Machine-learning estimates for known or invented materials (not simulated directly)

ML-r2SCANh run on Ti6PdPbO14 [P21/m] finished: high-frequency dielectric constant ε_∞ = 5.50